Estimates for ideal, clean interfaces

ML-predicted r2SCAN+rVV10 predicts that an orthorhombic Ag3Sn(001)/CsCl-type NdCd(100) junction has an ideal work of separation (W_sep) of 2.2 J m⁻². ML-predicted r2SCAN+rVV10 gives I4/mmm In(001) on I4/m Nb4N5(001) an ideal work of separation (W_sep) of 1.1 J m⁻². ML-predicted r2SCAN+rVV10 predicts that a cubic ZrMo2(110)/orthorhombic NdGaO3(001) junction (remark: this method failed a lab check: work of separation) has an ideal work of separation (W_sep) of 2.8 J m⁻². ML-predicted r2SCAN+rVV10 gives Cmcm YGe(001) on Im-3m Ta(110) an ideal work of separation (W_sep) of 2.9 J m⁻². ML-predicted r2SCAN+rVV10 predicts that a NaCl-type ThGe(100)/tetragonal BiOF(001) junction (remark: this method failed a lab check: work of separation) has an ideal work of separation (W_sep) of 0.9 J m⁻². ML-predicted r2SCAN+rVV10 gives a trigonal TiTe2(0001)/orthorhombic Nb5B6(010) junction an ideal work of separation (W_sep) of 2.1 J m⁻². ML-predicted r2SCAN+rVV10 predicts that P63/mmc NbSe2(0001) on R-3m Bi(0001) has an ideal work of separation (W_sep) of 0.5 J m⁻². ML-predicted r2SCAN+rVV10 predicts that Pm-3m ZrIr3(111) on Pm-3m LaMg(100) has an ideal work of separation (W_sep) of 3.3 J m⁻².